# Output of a DFT surrogate (not first-principles results)

ML-r2SCAN+U run on Sc2CrZrO6 (space group I4/m) (remark: without LO-TO splitting) finished: highest-frequency Γ mode without LO–TO splitting = 687 cm^-1
ML-r2SCAN+rVV10 run on KRbH2Br2F2 (space group Cc) (remark: without LO-TO splitting) finished: highest-frequency Γ mode without LO–TO splitting = 2651 cm^-1
ML-r2SCAN+rVV10 run on MgGeS3 (space group P21/c) (remark: without LO-TO splitting) finished: highest-frequency Γ mode without LO–TO splitting = 454 cm^-1
ML-r2SCAN+U run on NiTe4S2O13 (space group P1) (remark: without LO-TO splitting) finished: highest-frequency Γ mode without LO–TO splitting = 1132 cm^-1
ML-r²SCAN run on Sr5Si2N6 (space group C2/c) (remark: without LO-TO splitting) finished: highest-frequency Γ mode without LO–TO splitting = 857 cm^-1
ML-r2SCAN+rVV10 run on CsRbC2O4 (space group Pnma) (remark: without LO-TO splitting) finished: highest-frequency Γ mode without LO–TO splitting = 1642 cm^-1
ML-r2SCAN+U+rVV10 run on Co(YF4)2 (space group C2/c) (remark: without LO-TO splitting) finished: highest-frequency Γ mode without LO–TO splitting = 544 cm^-1
ML-r2SCAN+U run on InGaCrF6 (space group C2) (remark: without LO-TO splitting) finished: highest-frequency Γ mode without LO–TO splitting = 512 cm^-1
ML-r²SCAN run on TiZn9As18Rh3S (space group Cmmm) (remark: without LO-TO splitting) finished: highest-frequency Γ mode without LO–TO splitting = 320 cm^-1
ML-r2SCAN+rVV10 run on Be3CdS4 (space group Pmn21) (remark: without LO-TO splitting) finished: highest-frequency Γ mode without LO–TO splitting = 625 cm^-1
ML-r²SCAN run on Ag2ZnGeSe2O2 (space group Pmn21) (remark: without LO-TO splitting) finished: highest-frequency Γ mode without LO–TO splitting = 672 cm^-1
ML-r2SCAN+U run on CaNi9O10 (space group P-1) (remark: without LO-TO splitting) finished: highest-frequency Γ mode without LO–TO splitting = 558 cm^-1
ML-r2SCAN+rVV10 run on Ca3GeTe4 (space group P4/mmm) (remark: without LO-TO splitting) finished: highest-frequency Γ mode without LO–TO splitting = 202 cm^-1
ML-r2SCAN+D4 run on NaReSiO6 (space group P-1) (remark: without LO-TO splitting) finished: highest-frequency Γ mode without LO–TO splitting = 1079 cm^-1
ML-r²SCAN run on Pt2Cu17 (space group R-3m) (remark: without LO-TO splitting) finished: highest-frequency Γ mode without LO–TO splitting = 269 cm^-1
ML-r2SCAN+U run on AlMoO3 (space group P63/mmc) (remark: without LO-TO splitting) finished: highest-frequency Γ mode without LO–TO splitting = 790 cm^-1
ML-r2SCAN+rVV10 run on Cu2HgSnTe4 (space group I-42m) (remark: without LO-TO splitting) finished: highest-frequency Γ mode without LO–TO splitting = 190 cm^-1
ML-r2SCAN+U+rVV10 run on β-nickel dihydroxide (remark: without LO-TO splitting) finished: highest-frequency Γ mode without LO–TO splitting = 3775 cm^-1
ML-r2SCANh run on CeTiO4 (space group I41/amd) (remark: without LO-TO splitting) finished: highest-frequency Γ mode without LO–TO splitting = 814 cm^-1
ML-r²SCAN run on Nd4W5O21 (space group Pc) (remark: without LO-TO splitting) finished: highest-frequency Γ mode without LO–TO splitting = 949 cm^-1
ML-r2SCANh run on CaSrZr2SeS5 (space group P21/m) (remark: without LO-TO splitting) finished: highest-frequency Γ mode without LO–TO splitting = 360 cm^-1
ML-r2SCAN+rVV10 run on Ac2BaTe4 (space group C2/m) (remark: without LO-TO splitting) finished: highest-frequency Γ mode without LO–TO splitting = 134 cm^-1
ML-r2SCAN+U run on ScMoO4 (space group Pbcn) (remark: without LO-TO splitting) finished: highest-frequency Γ mode without LO–TO splitting = 800 cm^-1
ML-r2SCAN+U run on ZnMn6O7 (space group R3) (remark: without LO-TO splitting) finished: highest-frequency Γ mode without LO–TO splitting = 542 cm^-1